Surrogate-model predictions

orthorhombic Pt3Ge2(001)/cubic Nb3Ge(111) junction / ML-predicted r2SCAN+rVV10 / ideal work of separation (W_sep) 3.59 J m⁻²
hexagonal NiSb(10-10)/orthorhombic Au2O3(010) junction / ML-predicted r2SCAN+rVV10 (remark: this method failed a lab check: work of separation) / ideal work of separation (W_sep) 2.53 J m⁻²
R-3m Bi2Te3(0001) on Pa-3 RuTe2(111) / ML-predicted r2SCAN+rVV10 / ideal work of separation (W_sep) 0.43 J m⁻²
monoclinic Pt5Se4(001)/hexagonal TaB2(0001) junction / ML-predicted r2SCAN+rVV10 / ideal work of separation (W_sep) 2.94 J m⁻²
Sb(0001) on MgB-terminated aluminium diboride-type MgB2(10−14) / ML-predicted r2SCAN+rVV10 (remark: this method has passed no lab check, and failed one on pairs that react) / separation work 0.91 J m⁻²
hexagonal Ti(10-10)/orthorhombic Mg2SiO4(100) junction / ML-predicted r2SCAN+rVV10 (remark: this method failed a lab check: work of separation) / ideal work of separation (W_sep) 2.08 J m⁻²
rhombohedral KErS2(10-14)/cubic CsPbBr3(100) junction / ML-predicted r2SCAN+rVV10 / ideal work of separation (W_sep) 0.63 J m⁻²
cubic YB12(111)/cubic YIr2(111) junction / ML-predicted r2SCAN+rVV10 / ideal work of separation (W_sep) 5.78 J m⁻²
delafossite PtCoO2(01-12)/orthorhombic Sr2Nb2O7(010) junction / ML-predicted r2SCAN+rVV10 (remark: this method failed a lab check: work of separation) / ideal work of separation (W_sep) 0.81 J m⁻²
CoAl(110) on Ta2C(0001) (anti-CdI2 structure) / ML-predicted r2SCAN+rVV10 (remark: this method has passed no lab check, and failed one on pairs that react) / separation work 5.08 J m⁻²
tetragonal Ir3Si(001)/kesterite-type Cu2ZnSnS4(001) junction / ML-predicted r2SCAN+rVV10 (remark: this method failed a lab check: work of separation) / ideal work of separation (W_sep) 2.1 J m⁻²
trigonal CdAs2O6(10-10)/hexagonal BaNiO3(11-20) junction / ML-predicted r2SCAN+rVV10 / ideal work of separation (W_sep) 1.2 J m⁻²
I4/m Zr5Te4(100) on P21/m PbTi3O7(100) / ML-predicted r2SCAN+rVV10 (remark: this method failed a lab check: work of separation) / ideal work of separation (W_sep) 1.01 J m⁻²
P63/mmc MnAs(10-10) on C2/c BiO2(001) / ML-predicted r2SCAN+rVV10 (remark: this method failed a lab check: work of separation) / ideal work of separation (W_sep) 1.53 J m⁻²
hexagonal TaB2(10-11)/NaCl-type GdSb(100) junction / ML-predicted r2SCAN+rVV10 / ideal work of separation (W_sep) 1.88 J m⁻²
Pm-3m YZn(111) on I4/mcm Co2B(101) / ML-predicted r2SCAN+rVV10 / ideal work of separation (W_sep) 3.42 J m⁻²